Estimated by a model fitted to DFT

Q: What does ML-r2SCAN+rVV10 give for CsCl-type ThTe(110) on a bcc K(100) substrate?
A: The work of separation is 0.46 J/m².

Task: estimate the ML-r2SCAN+rVV10 result for trigonal SrSb₂O₆(112̄0) on a cubic CdF₂(110) substrate.
Answer: work of separation 1.36 J/m²

Q: What does ML-r2SCAN+rVV10 give for pyrite-type PdAs₂(100) on a tetragonal InGaSb₂(001) [zincblende (100)] substrate (remark: this method failed a lab check: work of separation)?
A: The work of separation is 0.96 J/m².

Task: estimate the ML-r2SCAN+rVV10 result for cubic LiBr(110) on a cubic AlP(110) substrate.
Answer: work of separation 0.86 J/m²

Q: What does ML-r2SCAN+rVV10 give for hexagonal BaAg₅(0001) on a hexagonal La(0001) substrate?
A: The work of separation is 1.97 J/m².

Task: estimate the ML-r2SCAN+rVV10 result for tetragonal WSi₂(110) on a cubic GaAs(110) substrate (remark: this method failed a lab check: work of separation).
Answer: work of separation 1.54 J/m²

Task: estimate the ML-r2SCAN+rVV10 result for rock-salt LaBi(100) on a cubic ZrRu(100) substrate.
Answer: work of separation 3.14 J/m²

Task: estimate the ML-r2SCAN+rVV10 result for orthorhombic GeS(001) on a trigonal Hf₂N₂S(011̄1) substrate.
Answer: work of separation 0.48 J/m²

Q: What does ML-r2SCAN+rVV10 give for the Ni(001)/V₂C(110) interface (remark: this method has passed no lab check, and failed one on pairs that react)?
A: The work of separation is 4.58 J/m².

Q: What does ML-r2SCAN+rVV10 give for the Fe(110)/IrO₂(110) interface (remark: this method has passed no lab check, and failed one on pairs that react)?
A: The work of separation is 3.66 J/m².

Q: What does ML-r2SCAN+rVV10 give for tetragonal AgLaOS(001) on a monoclinic Ta₂O₅(100) substrate?
A: The work of separation is 0.79 J/m².

Q: What does ML-r2SCAN+rVV10 give for CuZn(110) on ZrO2-ended BaZrO3(001) (cubic perovskite structure) (remark: this method failed a lab check: a work of adhesion's change between two substrates)?
A: The work of separation is 0.99 J/m².